| crystal | symmetry | case | functional | remark | result |
|---|---|---|---|---|---|
| CaCu2TiO4 | P2/c | (0 0 1) face | ML-r2SCAN | - | IP 4.5 eV |
| amorphous Si56Mo31Al13 oxynitride with 47% N | - | - | ML-r²SCAN with HSE06's shift | a learned potential made the glass; this method failed a lab check | predicted Tauc gap 3.4 eV |
| Al0.6875Ga0.3125As0.5P0.5/Ga0.6875In0.3125P interface, strained to Al0.375Ga0.625P (001) | - | - | ML-HSE06+SOC | this method failed a lab check | CBO (In0.3125Ga0.6875P − Al0.6875Ga0.3125As0.5P0.5) 0.3 eV |
| Ba3CaSi2O8 | P-3m1 | - | ML-HSE06 | - | predicted electronic band gap 6.4 eV |
| Ba2Si2SbN3 | C2 | Si-on-Ba antisite defect (SiBa), at the chemical potential limit most favorable to the defect | ML-r²SCAN with HSE06 band edges | further charges may be stable | defect formation enthalpy with the Fermi energy at midgap 3.2 eV |
| Cs2PbUS4 | P2/m | - | ML-r²SCAN+rVV10 | - | hole effective mass mh* 2.4 m_e |
| Ni2Co3 | P-3m1 | - | ML-r2SCAN | without LO-TO splitting | highest-frequency Γ mode without LO–TO splitting 279 cm⁻¹ |
| Cr6IrGa2 | P-62m | (21-30) face | ML-r2SCAN | - | surface energy σ 2.0 J/m² |
| GeO | P41212 | (001) surface | ML-r2SCAN | - | surface energy σ 0.2 J/m² |
| C4H7N5O | P-1 | - | ML-r²SCAN+rVV10 | - | bulk modulus 20 GPa |
| GaSb0.375As0.625/AlSb0.3125As0.6875 interface, strained to GaAs (001) | - | - | ML-HSE06+SOC | this method failed a lab check | CBO (AlAs0.6875Sb0.3125 − GaAs0.625Sb0.375) -0.1 eV |
| CuNiCoSnS4 | I-4 | - | ML-r²SCAN+rVV10 | - | average electron effective mass 1.7 m_e |
| 57.8TiO2-15.6Al2O3-26.6SiO2 glass (mol%) | - | - | ML-r²SCAN+rVV10 | a learned potential made the glass | formation energy -3.2 eV/atom |
| Si29Te9Se62 glass | - | - | an ML model of a learned potential | - | mass density 3.3 g/cm3 |
| beryllium nitride | R-3c | - | ML-r2SCAN | - | high-frequency dielectric constant ε∞ (r2SCAN) 4.5 |
| WCoNi4 | C2/m | - | ML-r2SCAN | - | bulk modulus 246 GPa |
| tricopper silicide | Pmmn | pair of Cu_Si and Si_Cu antisite defects, charge: 0 | ML-r2SCAN | - | energy cost of swapping two nearby atoms 0.7 eV |
| PtGe2Te2S2 | C2/m | Ge vacancy (VGe) | ML-DD-RSH-CAM | further charges may be stable | acceptor level (0/−) above Ev 0.3 eV |
| BiFeBe6Al | I41md | - | ML-r2SCAN | - | predicted electronic band gap 0.0 eV |
| amorphous Si43Y36Al21 oxide | - | - | ML-r²SCAN+rVV10 | a learned potential made the glass | mass density 3.6 g/cm3 |
| Cu4MgTa3O12 | R3 | - | ML-r²SCAN+U | - | hole effective mass mh* 8 m_e |
| GaTe monolayer/W(111) | - | - | ML-r²SCAN+rVV10 | - | unrelaxed separation energy per unit area 3.3 J/m² |
| HfGe/SiGe(001) | - | - | ML-r2SCAN | - | interfacial energy per unit area (γ_int) 1.3 J/m² |
| P63/mmc Zn(0001) on P-3m1 Mg3Nb6O11(0001) | - | - | ML-r²SCAN+rVV10 | this method failed a lab check | work of separation 1.3 J/m² |
| CuAuCrO5 | C2/m | - | ML-r²SCAN+U | - | predicted electronic band gap 0.5 eV |
| LiTlHgF6 | P-31c | - | ML-r2SCAN | - | formation enthalpy -2.1 eV/atom |
| monolayer arsenene on Pb(110) | - | - | ML-r²SCAN+rVV10 with HSE06 band edges | this method failed a lab check | n-type barrier height 0.6 eV |
| Au12Pt10Zn3 | R3m | neutral Pt vacancy (VPt), Pt-rich limit | ML-r2SCAN | - | formation enthalpy 0.3 eV |
| cadmium diphosphide | P43212 | - | ML-r2SCAN | - | Tr(κL)/3 of the isotopically pure material at 300 K (BTE, r2SCAN functional) 9 W/mK |
| Sc3Sn7 | Cmmm | - | ML-r2SCAN | - | shear modulus μ 29 GPa |
| Ir(100)/SrTiO3(110) junction, coincidence cell 3 | - | - | ML-r²SCAN+rVV10 | this method failed a lab check | work of separation 1.7 J/m² |
| 62SiO2-30MgO-8ZrO2 glass (mol%) | - | - | ML-r²SCAN with HSE06's shift | a learned potential made the glass; this method failed a lab check | predicted Tauc gap 5.9 eV |